Estimated by a model fitted to DFT

Q: What does estimated DFT-HSE06 give for a germanium divacancy in tetragonal GeO$_2$ (remark: shallow levels aren't counted)?
A: The (0/-1) thermodynamic transition level above the valence band edge is 1.68 eV.